## Pt3Sn(111) on IrSi(010) (MnP structure)
ML-r2SCAN+rVV10 results
remark: this method failed a lab check
work of separation: 3.44 J/m²

## amorphous Ta71Al21Pb8 oxide
ML-r2SCAN with HSE06's shift results
remark: a learned potential made the glass; this method failed a lab check
predicted Tauc gap: 4.64 eV

## amorphous Ti89B11 oxide
ML-r2SCAN+rVV10 results
remark: a learned potential made the glass
formation energy: -3.19 eV/atom

## Ga4B6O15 (R3), B on Ga's site
ML-r2SCAN with HSE06 band edges results
remark: further charges may be stable
transition level above valence band (0/-1): 5.83 eV

## Mn3Te (P321)
ML-r2SCAN results
bulk modulus: 50.7 GPa

## C16H18O2 (Fdd2), O migration by the vacancy mechanism, charge: -2, path: the easiest
ML-r2SCAN on a learned potential's paths results
migration barrier: 1.24 eV

## In0.1875Al0.8125As/InAs0.6875P0.3125 on In0.25Al0.75As(001)
ML-HSE06 + spin-orbit coupling results
remark: this method failed a lab check
hole barrier from the first layer into the second: -0.50 eV

## Mg7ZrNi2 (I4/m), (3 2 1) facet
an ML model of the study of adsorption in HSE06 (starting from r2SCAN's structures) results
adsorption energy of H2O by HSE06: -0.67 eV

## Hf2O(PO4)2 (hafnium oxide phosphate) (C2/m), (1 1 1) facet
ML-r2SCAN results
ionization potential: 7.38 eV

## ScAlO3(100)/KNO3(11-20)
ML-r2SCAN+rVV10 results
remark: this method failed a lab check
work of separation: 0.88 J/m²

## Ba3Lu2O5Te (P4/mmm)
ML-HSE06 results
electronic permittivity: 4.49

## NbSi2–Ga2AsP(001) interface
ML-r2SCAN results
interface energy: 1.44 J/m²

## InGa2P3 (I-4m2), hydrogen interstitial (H_i)
an ML model of the study of a defect (r2SCAN+rVV10, against HSE06's band edges) results
remark: further charges may be stable
defect's formation energy in mid-gap, under the growth that favours it: 2.05 eV

## Ba0.5Zr0.5O1.29P0.14 on 4H-SiC
ML-r2SCAN with hybrid band edges results
remark: a learned potential made the glass; this method failed a lab check
electron barrier: 0.40 eV

## ordered Ba0.5Sr0.5Hf0.5Zr0.5O3 (P2_1)
ML-HSE06 results
predicted band gap: 5.32 eV

## Li6Tl2RePb2F20 (Ccce)
ML-G0W0 with spin-orbit coupling results
predicted band gap: 4.61 eV